Estimated by a model fitted to DFT

P-AuBr(001)/monoclinic lithium orthotantalate (001) interface
functional: ML-estimated r2SCAN+rVV10
work of separation per unit area: 0.26 J/m²

P63/mmc Ru(10-10) on I4/m Nb5Se4(100)
functional: ML-estimated r2SCAN+rVV10
work of separation per unit area: 2.65 J/m²

marcasite-type nickel diantimonide (101)/cubic strontium titanate (100) interface
functional: ML-estimated r2SCAN+rVV10
remark: this method failed a lab check: work of separation
work of separation per unit area: 0.6 J/m²

rhombohedral zinc metatitanate (10-14)/M-LiTa3O8(110) interface
functional: ML-estimated r2SCAN+rVV10
work of separation per unit area: 1.08 J/m²

NaCl-type neodymium monotelluride (100)/monoclinic titanium monoxide (20-1) interface
functional: ML-estimated r2SCAN+rVV10
work of separation per unit area: 1.29 J/m²

α-Ta(110)/hexagonal Hf5Al3N(0001) interface
functional: ML-estimated r2SCAN+rVV10
work of separation per unit area: 4.23 J/m²

tetragonal tin(101)/D88 pentatitanium trisilicide (10-11) interface
functional: ML-estimated r2SCAN+rVV10
work of separation per unit area: 2.57 J/m²

fcc palladium(100)/monoclinic Ni3Sn4(100) interface
functional: ML-estimated r2SCAN+rVV10
work of separation per unit area: 3.49 J/m²

rhombohedral lithium cobalt oxide (0001)/hexagonal tungsten disulfide (0001) interface
functional: ML-estimated r2SCAN+rVV10
work of separation per unit area: 0.57 J/m²

cubic boron nitride (100)/rhombohedral antimony triiodide (10-11) interface
functional: ML-estimated r2SCAN+rVV10
work of separation per unit area: 0.44 J/m²

P6/mmm TaB2(10-12) on Cmcm ZrGe2(010)
functional: ML-estimated r2SCAN+rVV10
work of separation per unit area: 3.35 J/m²

P21/c MoO2(10-1) on Pnma Ir3Si4(100)
functional: ML-estimated r2SCAN+rVV10
work of separation per unit area: 2.13 J/m²

nickel(111) deposited on rhombohedral MoB2-type molybdenum diboride (10−14)
functional: ML-estimated r2SCAN+rVV10
remark: this method has passed no lab check, and failed one on pairs that react
interface separation energy: 3.92 J/m²

cubic PtAl(111)/orthorhombic vanadium monoboride (111) interface
functional: ML-estimated r2SCAN+rVV10
work of separation per unit area: 3.68 J/m²

titanium disilicide (010) (Cmcm)/tetragonal SmSF(001) interface
functional: ML-estimated r2SCAN+rVV10
remark: this method failed a lab check: work of separation
work of separation per unit area: 1.65 J/m²

orthorhombic antiperovskite Ca3AsN(100)/cubic lead titanate (110) interface
functional: ML-estimated r2SCAN+rVV10
work of separation per unit area: 1.42 J/m²

cubic MgAg(111)/orthorhombic indium(I) iodide (111) interface
functional: ML-estimated r2SCAN+rVV10
remark: this method failed a lab check: work of separation
work of separation per unit area: 0.84 J/m²

Im-3m Nb(110) on P-4m2 InGaP2(112) [zincblende (110)]
functional: ML-estimated r2SCAN+rVV10
remark: this method failed a lab check: work of separation
work of separation per unit area: 2.79 J/m²

F-43m NiMnSb(100) on Pna21 BiInO3(110)
functional: ML-estimated r2SCAN+rVV10
remark: this method failed a lab check: work of separation
work of separation per unit area: 1.86 J/m²

Im-3m Fe(110) on F-43m AlSb(110)
functional: ML-estimated r2SCAN+rVV10
remark: this method failed a lab check: work of separation
work of separation per unit area: 2.25 J/m²

fcc palladium(110)/tetragonal dititanium nitride (110) interface
functional: ML-estimated r2SCAN+rVV10
work of separation per unit area: 5.66 J/m²

tetragonal zinc diphosphide (001)/hexagonal aluminum nitride (10-10) interface
functional: ML-estimated r2SCAN+rVV10
work of separation per unit area: 1.67 J/m²

Fddd TiSi2(111) on P213 RuGe(100)
functional: ML-estimated r2SCAN+rVV10
remark: this method failed a lab check: work of separation
work of separation per unit area: 3.13 J/m²

orthorhombic ScAlN2(010) [wurtzite (10-10)]/orthorhombic Si2CN4(100) interface
functional: ML-estimated r2SCAN+rVV10
work of separation per unit area: 2.19 J/m²